Machine-learning estimates, not calculations

Task: estimate the surrogate hybrid DFT (HSE06) result for Ba on Ga's site next to Te on As's site in CuAu-I ordered InGaAs2 (P-4m2) (an ordered alloy).
Answer: binding energy (positive if they attract) (between neutral defects) 0.82 eV

Q: What does surrogate hybrid DFT (HSE06) give for a complex of nitrogen at an interstitial site and a sodium-for-titanium substitution in rutile (titania)?
A: The binding energy (positive if they attract) (Na_Ti(-3) + N_i(+2) → Na_Ti–N_i(-1)) is 0.74 eV.

Q: What does ML-hybrid DFT (HSE06) give for a complex of an yttrium-for-hafnium substitution and a sulfur-for-oxygen substitution in monoclinic hafnia (P2₁/c)?
A: The binding energy (positive if they attract) (S_O(0) + Y_Hf(-1) → S_O–Y_Hf(-1)) is 0.21 eV.

Q: What does ML-hybrid DFT (HSE06) give for a complex of potassium at an interstitial site and hydrogen at an interstitial site in rock-salt magnesia?
A: The binding energy (positive if they attract) (between neutral defects) is 3.15 eV.